Task: estimate the ML-r2SCAN+rVV10 result for I41/amd YSi2(103) on Pm-3m CuAu3(110), fit 4.
Answer: work function difference (YSi2 minus CuAu3) -0.55 eV

Task: estimate the ML-r²SCAN result for Mn2SnPd9 (space group P4/mmm).
Answer: slope of ln(magnetic moment) vs. ln(volume) 0.31

Task: estimate the ML-r²SCAN result for Mg3ScNb2O9 (space group P-3m1).
Answer: spectral reflectance R(λ) at 550 nm 9.9 %

Task: estimate the ML-r²SCAN result for titanium zinc selenide (Ti6ZnSe2) (space group P21/c, No. 14).
Answer: magnetic moment 0.001 μB per atom

Task: estimate the ML-r²SCAN result for Ru3Co3NbTa2Mg3 (space group P1, No. 1).
Answer: visible light transmittance of a 10 nm film 17.4 %

Task: estimate the ML-r²SCAN result for molybdenum zirconium nitride (MoZr4N6) (space group Cmcm, No. 63).
Answer: estimated E_gap with SO coupling 0.01 eV

Task: estimate the ML-r²SCAN result for neutral V_O in radium samarium indium oxide (RaSmInO4) (space group P21/c, No. 14) (remark: 4f moments left out).
Answer: total magnetic moment change ΔM upon vacancy formation 0.001 μ_B

Q: What does ML-r2SCAN+U+rVV10 give for zinc peroxide (space group P63mc, No. 186) (at 300 K)?
A: The 50% quantile of the κ_L-weighted phonon frequency distribution is 89.3 1/cm.